Estimates, from a fitted model

For each compound: ML-estimated formation energy [eV/atom]; ML-estimated coefficient of thermal conductivity [W/(m K)]; ML-estimated highest Γ-point phonon frequency [cm-1]
ClN₃: 0.56 2.60 1935
K3MgMnBi3F18: -2.7 0.85 597
Ba₉Sb₈O₂₄: -2.3 2.18 641
In₃Ni (Pm3̄m): -0.17 31.1 205
AgEuO₂ (R3̄m): -2.2 4.20 555
Co₃C₂: 0.12 12.5 723
TlPF₄: -2.5 0.89 749
LuCu: -0.24 43.2 139
AlFMgO4Si: -3.4 6.7 1015
terbium trihydride: -0.63 6.2 1524
Er₅Bi₃Cl₂O₁₁: -2.8 1.64 638
LuIn: -0.52 29.0 130
La₂Tc₂O₇: -2.8 3.49 729
EuCoSb₂ClO₇: -2.0 3.31 830
EuCu: -0.17 18.6 150
Zn₂Ag: -0.07 106 177
LiAlH₂CO₅: -2.1 2.28 3304
SrCe₀.₉₉Y₀.₀₁O₂.₉₇₅: -3.5 3.50 577
ZrGe3: -0.53 24.6 252
Li0.25Ni0.75Ag3: 0.06 121 242
Y3HfSn5Au7: -0.64 12.5 185
EuGa₃Fe₂₄Ag₂: 0.01 12.8 327
TaBi₂: -0.03 8.4 166
boron selenide: -0.23 8.7 903
ytterbium digermanide: -0.61 14.2 224
MgRh₂: -0.26 23.7 294
TiCo₂Ir: -0.41 42.2 252
K8SnSe6: -1.2 0.92 223
RbHgCl₃: -1.4 0.84 256
Sc₄Hf₃O₁₂: -3.9 3.19 785
In₃Pt₂: -0.56 55 173
FeAgF4 (Pnma): -2.1 1.65 570